Surrogate-model predictions

## magnesium diboride (10-10)/V8N(100)
ML-predicted r²SCAN+rVV10 results
W_sep: 6.2 J/m^2

## platinum(110)/RbDyS2(0001)
ML-predicted r²SCAN+rVV10 results
remark: this method failed a lab check: work of separation
W_sep: 0.6 J/m^2